Estimates, from a fitted model

Columns: ML-estimated C12 [GPa]; ML-estimated compression modulus [gigapascals]; ML-estimated thermal conductivity [W m⁻¹ K⁻¹]
Pd₃C, 157 180 18.9
La₂Mn₂O₇, 108 160 3.43
NiDyF4, 68 100 2.84
MnIn₃, 38.3 57 14.7
ZnH₂, 19.6 23 5.01
Ge₃W₅, 185 260 8.8
Ce₀.₅₂Ho₀.₄₈, 20.2 29 9.8
Fe₀.₉₈Mg₀.₀₂CO₃, 113 120 4.23